{"formula": "InWN3", "sg": "P2_1", "xc": "ML-r2SCAN meta-GGA", "formation energy [eV/atom]": -0.19}
{"formula": "ordered Hg0.25Cd0.75Se", "sg": "Pmn2_1", "case": "nitrogen substitutional on selenium (NSe)", "xc": "ML-HSE06 hybrid DFT", "remark": "further charges may be stable", "(+1/0) thermodynamic transition level above the valence band edge [eV]": 0.09}